Estimated by a model fitted to DFT

Compound  Theory  Remark  Result
Er(10-10)/CdCN2(01-12) junction  ML-predicted r2SCAN+rVV10  this method failed a lab check: work of separation  ideal work of separation (W_sep) 2.54 J m⁻²
K(110)–MgAl2O4(001) interface  ML-predicted r2SCAN+rVV10  this method failed a lab check: a work of adhesion's change between two substrates  separation work 0.34 J m⁻²
P63mc GaN(10-10) on I-42d MgSiAs2(100)  ML-predicted r2SCAN+rVV10  -  ideal work of separation (W_sep) 1.76 J m⁻²
Pt(111)/OsAl2(001) junction  ML-predicted r2SCAN+rVV10  this method failed a lab check: work of separation  ideal work of separation (W_sep) 4.67 J m⁻²
YB12(111)/Na2Te(111) junction  ML-predicted r2SCAN+rVV10  this method failed a lab check: work of separation  ideal work of separation (W_sep) 0.49 J m⁻²
Nb3Au(100)/GdAlO3(001) junction  ML-predicted r2SCAN+rVV10  this method failed a lab check: work of separation  ideal work of separation (W_sep) 1.89 J m⁻²
Ta2O5(100)/Zn2PN3(100) junction  ML-predicted r2SCAN+rVV10  -  ideal work of separation (W_sep) 1.9 J m⁻²
PdCoO2(01-12)/SrZnF4(101) junction  ML-predicted r2SCAN+rVV10  this method failed a lab check: work of separation  ideal work of separation (W_sep) 1.12 J m⁻²
NdCd(100)/PtSi(011) junction  ML-predicted r2SCAN+rVV10  -  ideal work of separation (W_sep) 3.18 J m⁻²
Mo3Si(110)/CaF2(110) junction  ML-predicted r2SCAN+rVV10  this method failed a lab check: work of separation  ideal work of separation (W_sep) 1.34 J m⁻²
Imma BaAg2(011) on Pnnm PtGe2(010)  ML-predicted r2SCAN+rVV10  -  ideal work of separation (W_sep) 1.51 J m⁻²
Fm-3m CoSi2(110) on Fd-3m Bi2Sn2O7(110)  ML-predicted r2SCAN+rVV10  this method failed a lab check: work of separation  ideal work of separation (W_sep) 1.68 J m⁻²